Estimates from a network trained on simulations for materials that may not exist (not first-principles results)

Q: What does ML-r²SCAN+rVV10 give for the monolayer Bi₂Se₃/Ru(0001) interface?
A: The unrelaxed separation energy per unit area is 2.11 J/m2.

Q: What does ML-r²SCAN give for NbAl₃ deposited on AlP(001)?
A: The interfacial energy γ is 1.34 J/m2.

Q: What does ML-r²SCAN give for Ca₃MgPd₃ (Cmcm)?
A: The shear modulus is 24.1 GPa.

Task: estimate the ML-r²SCAN result for a CsFeUSe₃(010) slab (Cmcm).
Answer: workfunction 1.64 eV

Q: What does ML-r²SCAN give for a Vac_Zn⁰ center in Zn₂HfO₄ (Imma) (Zn-rich)?
A: The energy of formation is 5.56 eV.

Q: What does ML-r²SCAN give for glassy Se₀.₆₇Ge₀.₂₅Te₀.₀₈ (remark: a learned potential made the glass)?
A: The dielectric constant κ (static) is 8.8.

Q: What does an ML model of the study of adsorption in HSE06 (starting from r²SCAN+rVV10's structures) give for a Cs₂PbSe₆Br₁₈(011̄2) slab (R3̄)?
A: The CO adsorption energy (HSE06) is -0.10 eV.

Q: What does ML-r²SCAN give for Zr in Al at 400 K?
A: The Gibbs free energy of grain boundary segregation is -0.47 eV.

Q: What does ML-r²SCAN+U+rVV10 give for Ra₈Mo₃O₁₉ (I4̄m2)?
A: The incompressibility is 70 GPa.

Task: estimate the ML-r²SCAN+U result for V₂SnGeF₈ (P4̄m2).
Answer: mh* 23.7 m_0

Task: estimate the ML-r²SCAN result for glassy silicon calcium yttrium oxynitride (Si₀.₇Ca₀.₂₅Y₀.₀₅O₀.₅₄₆N₀.₇₈₆) (remark: a learned potential made the glass).
Answer: dielectric constant κ (static) 10.1

Task: estimate the ML-HSE result for Bi₇WAs₈S₂₄ (P1).
Answer: estimated band gap 1.17 eV

Q: What does ML-r²SCAN+rVV10 give for LiBSe₂ (P4̄m2)?
A: The r2SCAN-BTE orientationally averaged lattice thermal conductivity at 300 K in the isotopically pure limit is 23.8 W m⁻¹ K⁻¹.

Task: estimate the ML-r²SCAN+rVV10 result for the monolayer phosphorene/PtTe₂ interface.
Answer: unrelaxed separation energy per unit area 0.33 J/m2

Q: What does ML-r²SCAN+rVV10 give for the La(001)/Al-terminated Ti₂AlN(0001) interface (remark: this method failed a lab check)?
A: The work of separation W_sep is 2.19 J/m2.

Task: estimate the ML-r²SCAN+rVV10 result for the Ca(001)/TaB(101) interface (remark: this method failed a lab check).
Answer: work of separation W_sep 2.07 J/m2

Task: estimate the ML-r²SCAN+rVV10 result for P-3m1 TiTe2(0001) on P6/mmm ThIr5(0001) (remark: this method failed a lab check).
Answer: work of separation W_sep 1.93 J/m2

Task: estimate the ML-HSE result for a SrHfF₄(100) slab (I4/mcm) (from the bulk band edges).
Answer: VBM depth below vacuum 3.94 eV

Q: What does ML-r²SCAN+rVV10 give for P2₁/c Ca₃WO₆(101̄)/Pm3̄m NdZn(100), fit 4 (remark: this method failed a lab check)?
A: The work of separation W_sep is 2.12 J/m2.

Task: estimate the ML-r²SCAN+U result for NiSO₃·2H₂O (P2₁/c).
Answer: mh* 7.6 m_0

Task: estimate the ML-r²SCAN result for a Sc₂TeO₆(110) slab (P4₂/mnm).
Answer: VBM depth below vacuum 7.53 eV

Task: estimate the ML-r²SCAN+rVV10 with HSE06 band edges result for AgMg(110) on WO3(−101) (monoclinic tungsten trioxide structure).
Answer: n-type SBH -0.04 eV

Task: estimate the ML-r²SCAN+rVV10 result for a Fr₂Y₂Zn₃Bi₆(101̄0) slab (P3m1).
Answer: surface energy σ 0.49 J/m2

Q: What does ML-DD-RSH-CAM give for a Vac_La center in LaGeScO₅ (P3₁) (remark: further charges may be stable)?
A: The (0/−1) defect level above the top of the valence band is 2.59 eV.

Task: estimate the ML-r²SCAN result for K3NdV2O8 (P21/m).
Answer: electronic dielectric constant 3.15

Task: estimate the ML-r²SCAN result for Cs3K4RbLi8O8 (I4/mmm).
Answer: low-frequency dielectric constant 11.9

Task: estimate the ML-r²SCAN+rVV10 with HSE06 band edges result for the monolayer HfSe₂/NiSi₂(111) interface (remark: this method failed a lab check).
Answer: n-type SBH 0.28 eV

Q: What does ML-r²SCAN give for NaLaSi(CN2)4 (P21212)?
A: The electronic dielectric constant is 3.16.

Q: What does ML-r²SCAN+rVV10 give for Cs₂NiTe₂ (Cmmm)?
A: The electron effective mass m* is 0.93 m_0.

Task: estimate the ML-r²SCAN+U result for NiTiMoO6 (P-31c).
Answer: formation energy -2.18 eV/atom

Q: What does ML-r²SCAN give for the (02-21) surface of NiRh (R-3m)?
A: The surface energy σ is 2.30 J/m2.

Q: What does ML-r²SCAN give for an Y₂Ga(001) slab (Pmmn)?
A: The surface energy σ is 1.11 J/m2.